Machine-learning estimates, not calculations

[surrogate r²SCAN+rVV10] SrN6(001)/InPS4(100): ideal work of separation (W_sep) = 0.22 J m⁻²